Machine-learning estimates, not calculations

## monoclinic ZrO2 [P21/c], interstitial F next to interstitial N
surrogate HSE06 results
Eb ((F_i-N_i)^• formed from F_i′ + N_i^••, positive = bound): 1.15 eV

## C [Fd-3m], K_i–As_C complex
ML-HSE06 results
Eb ((As_C-K_i)^× formed from As_C^× + K_i^• + e⁻, positive = bound): 1.38 eV

## α-quartz SiO2 [P3221], Lu on Si's site next to Mg on Si's site
ML-predicted HSE06 results
Eb (Fermi energy at mid-gap, positive = bound): -0.3 eV

## theta-Al2O3, Te_O–Ga_Al complex
estimated HSE06 results
Eb ((Ga_Al-Te_O)^••• formed from Ga_Al^× + Te_O^•••, positive = bound): 0.3 eV

## hexagonal La2O3 [P-3m1], C_i–P_La complex
surrogate HSE06 results
Eb ((P_La-C_i)^•••••• formed from P_La^•• + C_i^••••, positive = bound): 0.42 eV

## α-quartz GeO2 [P3121], V_O–La_Ge complex
surrogate HSE06 results
Eb ((La_Ge-V_O)′ formed from La_Ge′ + V_O^×, positive = bound): 0.6 eV

## β-Ga2O3 [C2/m], N_i–Zr_Ga complex
estimated HSE06 results
Eb ((Zr_Ga-N_i)^•• formed from Zr_Ga^• + N_i^•, positive = bound): -0.34 eV

## Si, complex formed by vanadium in an interstitial position and Co in an interstitial position
ML-estimated HSE06 results
Eb ((Co_i-vanadium_i)^• formed from Co_i^• + vanadium_i^×, positive = bound): 0.59 eV